Estimates, from a fitted model

For each compound: ML-estimated thermal conductivity [W/(m K)]; ML-estimated θ_D [kelvin]
Tl₃AgS₂: 0.455 117
Nb2.73Ge1.27: 18.6 419
CaGeSb₂: 2.54 203
Mg4Zr3Se10: 1.61 262
LiFeGe₃Se₅: 1.04 225
Ba₃Si₂O₇: 1.90 348
sodium zirconate (Na₂ZrO₃): 4.18 528
BaTi₂MnSe₆: 0.63 208
MgSnAg₂S₄: 0.90 226
Co₂Si₃: 25.9 605
Li₈TiS₆: 2.17 448
Rb₂Nb₆PbCl₁₈: 1.32 192
Sc₀.₂Nb₀.₈S₂: 2.73 340
BaBeSe₂: 1.78 254
GaAlSe₃: 1.38 249
BaInF5: 1.57 287